Estimates, from a fitted model

ML-estimated band-gap energy [eV]
BaMn0.15Nb0.85O3, 2.1
In0.97Al0.03N, 1.0
AgSn0.35Ga0.65Se2, 1.5
Rb2TiCuNiSe5, 0.76
Al0.92Fe0.08H3O3, 4.2
Sb2Te2.3S0.7, 0.43
Cs3Fe1.9Bi0.1Cl9, 2.2
Sc4Ta6Ni3O24, 3.5
Ag0.15K3.85O6 (space group No. 220), 2.0
Na1.7K0.3PdCl4 (space group No. 130), 1.8
Ga2TlAgS4, 2.5
SrSCl, 2.9
Ba0.95Sr0.05LiF3, 10.2
Ca2Ti9Ta4N20, 1.2
Mg3N1.85O0.15 (space group No. 206), 3.2
CuNiSbS2 (space group No. 36), 0.71